A neutral missing Mg atom (v_Mg) in Sc₂Mg₃Cu₂ in Cmmm (magnesium-rich environment) was studied in ML-r2SCAN meta-GGA, where its formation energy equals 1.12 eV.
Within ML-r2SCAN+U, a neutral missing Ba atom (v_Ba) in Ba₂BiSbO₆ in R3̄m (barium-rich environment) is found to have a formation energy of 7.31 eV.
Within ML-r2SCAN meta-GGA, a neutral missing C atom (v_C) in WNbGaC in P6₃mc (carbon-rich environment) is found to have a formation energy of 1.20 eV.
A neutral missing Te atom (v_Te) in ordered Cd₀.₇₅Zn₀.₂₅Te in P4̄3m (tellurium-rich environment) was studied in ML-r2SCAN+rVV10, where its formation energy equals 2.77 eV.
Within ML-r2SCAN meta-GGA, a neutral missing Pd atom (v_Pd) in Y₄PdGa₁₂ in Im3̄m (palladium-rich environment) is found to have a formation energy of 2.59 eV.
A neutral missing O atom (Va_O) in ScVO₄ (scandium orthovanadate) in P1̄ (oxygen-rich environment) was studied in ML-r2SCAN meta-GGA, where its formation energy equals 4.43 eV.
A neutral missing N atom (v_N) in Ca₃Ce₂ThN₆ in C2/m (nitrogen-rich environment) was studied in ML-r2SCAN meta-GGA, where its formation energy equals 2.87 eV.
A neutral missing O atom (v_O) in Ti₆C₃O₂ in C2/m (oxygen-rich environment) was studied in ML-r2SCAN meta-GGA, where its formation energy equals 5.56 eV.